Neural-network predictions for real and hypothetical materials.

Sc2Zn2Au in P4/mbm; ML-r²SCAN; K0 96 GPa
hexagonal Cr2SnO(10-10) in P63/mmc; ML-r²SCAN; r²SCAN adsorption energy of OH -0.92 eV
monoclinic GeCu2SbS4 in Cm; ML-r²SCAN+rVV10; formation enthalpy -0.30 eV per atom
BaSnO3(100) with a SrBi2Ta2O9(100) overlayer; ML-r²SCAN+rVV10 with HSE06 band edges; valence band offset ΔEv (positive if lower in BaSnO3) 0.23 eV
Ta3N5(001) with an YAlO3(001) overlayer; ML-r²SCAN+rVV10 with HSE06 band edges; valence band offset ΔEv (positive if lower in Ta3N5) -1.94 eV
cubic TiV2Al(211) in F-43m; ML-r²SCAN; surface energy σ 2.20 J/m²
tetragonal BaLaTh2C2 in I4mm; ML-r²SCAN; ρ(300 K) 69 μΩ cm
triclinic Ag2GeS2O in P1, H_i defect, under the most favorable growth conditions for the defect; ML-r²SCAN with HSE06 band edges (remark: further charges may be stable); ΔHf (EF = E_VBM + Eg/2) 0.81 eV